Learned estimates of DFT results:

The (100) surface of InSi2P (I-42d) was studied in ML-r2SCAN+rVV10, where its surface energy equals 1.1 J/m2.
ZnO–SnO$_{2}$–Ga$_{2}$O$_{3}$ glass (44.1 mol% ZnO, 42.9 mol% SnO$_{2}$, 13 mol% Ga$_{2}$O$_{3}$) was studied in ML-r2SCAN+rVV10 (remark: a learned potential made the glass), where its Young's modulus equals 115 GPa.
Within ML-DFT-r2SCAN, a neutral N vacancy in CaSc2Zr3N6 (C2/m) (N-rich) is found to have a defect formation energy of 4.2 eV.
Ca$_{3}$SiO (#221) was studied in ML-DFT-r2SCAN, where its estimated band gap equals 0.2 eV.
Within ML-DFT-HSE06, Se$_{52}$As$_{21}$Ga$_{16}$S$_{11}$ glass (remark: a learned potential made the glass) is found to have an estimated gap without tail states of 2.1 eV.
Within ML-r2SCAN with HSE06 band edges, a CoAl/AlN(10-10) Schottky contact (remark: this method failed a lab check) is found to have an electron barrier of 2.6 eV.
Within an ML model of the study of adsorption in HSE06+D4 (starting from r2SCAN+rVV10's structures), the (110) surface of YCu3Ga2 (Cmmm) is found to have an adsorption energy of CO by HSE06+D4 of -1.4 eV.
Within ML-DFT-r2SCAN, RuNb3S6 (P6322) is found to have a plasma frequency of 1.8 eV.
NdRhO$_{3}$ (#8) was studied in ML-HSE06 with spin-orbit coupling where it matters, over all directions, where its mean electron mass equals 1.7 m_e.
Sr$_{3}$Li$_{5}$Ca$_{3}$Cu$_{3}$Ge$_{10}$ (#99) was studied in ML-DFT-r2SCAN, where its estimated band gap equals 0.0 eV.
Within ML-DFT-r2SCAN, Ca$_{2}$Ge$_{2}$As$_{3}$P (#5) is found to have an estimated band gap of 1.2 eV.
PtIn2 on AlN(10-10) was studied in ML-r2SCAN with HSE06 band edges (remark: this method failed a lab check), where its electron barrier equals 3.1 eV.
a (112)-oriented VIn$_{3}$ surface (#139) was studied in ML-DFT-r2SCAN, where its adsorption energy of H by r2SCAN equals -0.3 eV.
the SnS monolayer/In(101) interface was studied in ML-r2SCAN+rVV10, where its unrelaxed work of separation equals 0.5 J/m².
Tellurium substituting for arsenic (TeAs) in Be$_{2}$SnSiAs$_{4}$ (#82) was studied in ML-r2SCAN with HSE06 band edges (remark: further charges may be stable), where its transition level above valence band (+1/0) equals 1.2 eV.
Within ML-DFT-r2SCAN, RaNdAgSe$_{3}$ (#63) is found to have an energy of formation of -1.8 eV/atom.
Migration of the lithium vacancy in KBa$_{3}$Li$_{9}$Ag$_{6}$Se$_{16}$ (#160) (path: the easiest) was studied in ML-r2SCAN on a learned potential's paths, where its migration barrier equals 0.5 eV.
Within ML-r2SCAN with HSE06's shift, SiO$_{2}$–P$_{2}$O$_{5}$–Al$_{2}$O$_{3}$ glass (85.1 mol% SiO$_{2}$, 11.5 mol% P$_{2}$O$_{5}$, 3.4 mol% Al$_{2}$O$_{3}$) (remark: a learned potential made the glass; this method failed a lab check) is found to have an estimated Tauc gap of 7.7 eV.
Mg$_{3}$Mn(BF$_{4}$)$_{8}$ (#12) was studied in ML-r2SCAN+rVV10, where its mean electron mass equals 8 m_e.
Within ML-r2SCAN+U, HgInGaO$_{4}$ (#74) is found to have a bulk modulus of 154 GPa.
Y$_{2}$O$_{3}$–Nb$_{2}$O$_{5}$ glass (53 mol% Y$_{2}$O$_{3}$, 47 mol% Nb$_{2}$O$_{5}$) was studied in ML-r2SCAN+rVV10 (remark: a learned potential made the glass), where its formation energy equals -3.4 eV/atom.
Bromine substituting for oxygen (BrO) in tantalum pentoxide (#15) was studied in ML-r2SCAN with HSE06 band edges (remark: further charges may be stable), where its transition level above valence band (+1/0) equals 4.3 eV.
bilayer TaOsS$_{4}$ was studied in ML-r2SCAN+rVV10 (remark: this method failed a lab check), where its work of separation equals 0.36 J/m².
Within ML-r2SCAN+rVV10, a neutral copper monovacancy (VCu) in CuInP$_{4}$ (#22) (Cu-rich) is found to have a defect formation energy of 1.1 eV.